Values estimated by a neural network for real and hypothetical materials.

## La2Nb3Ni3Ir2 (space group P3m1, no. 156)
ML-DFT-r2SCAN results
resistivity times mean free path along best axis: 18.4 ×10⁻¹⁶ Ω m²

## Ir4ScCu5 (space group P4/mmm, no. 123)
ML-DFT-r2SCAN results
resistivity times mean free path along best axis: 7.6 ×10⁻¹⁶ Ω m²

## MgHfPtAl (space group Pmmm, no. 47)
ML-DFT-r2SCAN results
resistivity times mean free path along best axis: 11.2 ×10⁻¹⁶ Ω m²

## Ta6Ti3Te2S3 (space group P21/m, no. 11)
ML-DFT-r2SCAN results
resistivity times mean free path along best axis: 22.9 ×10⁻¹⁶ Ω m²

## Ba4Sr3Nb6CoO21 (space group P-6m2, no. 187)
ML-DFT-r2SCAN results
resistivity times mean free path along best axis: 35.5 ×10⁻¹⁶ Ω m²

## Sr2NiRh4B3 (space group P-4m2)
ML-DFT-r2SCAN results
resistivity times mean free path along best axis: 20.8 ×10⁻¹⁶ Ω m²

## Rb2EuCuCl6 (space group I4/mmm, no. 139)
ML-r2SCAN+rVV10 results
resistivity times mean free path along best axis: 78 ×10⁻¹⁶ Ω m²

## MnCo2Ni5 (space group C2221, no. 20)
ML-DFT-r2SCAN results
resistivity times mean free path along best axis: 8.6 ×10⁻¹⁶ Ω m²

## SrZn2Ge (space group P-1, no. 2)
ML-DFT-r2SCAN results
resistivity times mean free path along best axis: 29.9 ×10⁻¹⁶ Ω m²

## Zr5Co12Ge3B4 (space group Pnma, no. 62)
ML-DFT-r2SCAN results
resistivity times mean free path along best axis: 23.3 ×10⁻¹⁶ Ω m²

## Ti2CoPt (space group Amm2, no. 38)
ML-DFT-r2SCAN results
resistivity times mean free path along best axis: 12.8 ×10⁻¹⁶ Ω m²

## Sr2Pt4Ga3P (space group P-4m2, no. 115)
ML-DFT-r2SCAN results
resistivity times mean free path along best axis: 12.7 ×10⁻¹⁶ Ω m²